Estimated by a model fitted to DFT

Q: What does ML-predicted HSE06 give for a complex of Br incorporated on the O sublattice and a Li interstitial in ferroelectric orthorhombic hafnium oxide (remark: shallow levels aren't counted)?
A: The E_c − ε(-3/-2) is 0.01 eV.

Task: estimate the ML-estimated HSE06 result for a complex of a Be interstitial and a native Ga interstitial in wurtzite gallium nitride in P6_3mc (remark: shallow levels aren't counted).
Answer: E_c − ε(+3/+5) 1.93 eV

Task: estimate the ML-predicted HSE06 result for a complex of Be incorporated on the Zr sublattice and Mn incorporated on the Zr sublattice in baddeleyite (zirconia) (remark: shallow levels aren't counted).
Answer: E_c − ε(-3/-2) 2.87 eV

Q: What does estimated HSE06 give for a complex of Al incorporated on the Si sublattice and a Fe interstitial in zincblende silicon carbide (remark: shallow levels aren't counted)?
A: The E_c − ε(0/+1) is 1.19 eV.